# Neural-network predictions (not calculations)

When Y₂Zn₂Al₃ (P2₁) is calculated with ML-DFT (r2SCAN), the interband ε2 (1.25 eV) is 30.1.
When CuMn₂V₂O₈ (Amm2) (T = 300 K) is calculated with ML-r2SCAN+U, the lattice thermal conductivity (c) is 3.24 W/(m K).
When Ca10Nb2Co5Si2Pt2 (Pm) is calculated with ML-DFT (r2SCAN), the reflectance (450 nm) is 47.5 %.
When a neutral calcium-site vacancy in CaPd₂Tl₁₀ (Fmmm) (Ca-rich regime) is calculated with ML-DFT (r2SCAN), the unrelaxed formation energy is 2.09 eV.
When CaMg₁₁Ni (C2/m) is calculated with ML-DFT (r2SCAN), the absorption of a small sphere in water (700 to 1350 nm) is 2.93 μm²/μm³.
We ran ML-r2SCAN+rVV10 on amorphous Si–Al–Zn–O–N (20.8 at.% Si, 14.9 at.% Al, 6.8 at.% Zn, 31.1 at.% O and 26.5 at.% N) (remark: a learned potential made the glass) and found that its mean coordination of the cations is 4.14.
We ran ML-DFT (r2SCAN) on SrCa₂AsP (I4mm) and found that its elastic constant (C44) is 14.7 GPa.
We ran ML-r2SCAN+U on pyrochlore Mn₂Y₂O₇ (T = 300 K) and found that its median lifetime (heat carriers) is 11.1 ps.
We ran ML-r2SCAN+rVV10 on Se₇SBr₃₂ (Pa3̄) and found that its distance to the next valence band is 0.001 eV.
We ran ML-DFT (r2SCAN) on Sc₆RhAl₅ (Cmmm) and found that its plasmonic quality −ε1/ε2 at 633 nm is 0.06.
When Zr₃Ru₂Au (P4/mmm) is calculated with ML-DFT (r2SCAN), the lowest plasmon is 12.4 eV.
When Fr3As (Pnma) is calculated with ML-r2SCAN+rVV10, the permittivity at 633 nm (ε2) is 6.5.
We ran ML-r2SCAN+SOC on BaInH₄I (C2/m) and found that its r2SCAN gap with the coupling is 3.19 eV.
We ran ML-hybrid DFT (HSE06) on the (1 1 0) facet of HMnO₃ (P4̄n2) (from the bulk band edges) and found that its electron affinity is 6.17 eV.
When Sc4SiPS2 (P2/m) is calculated with ML-r2SCAN+rVV10, the rms Fermi velocity is 6.87 ×10⁵ m/s.
We ran ML-DFT (r2SCAN) on W₂LaCu (P4/mmm) and found that its rms Fermi velocity is 4.79 ×10⁵ m/s.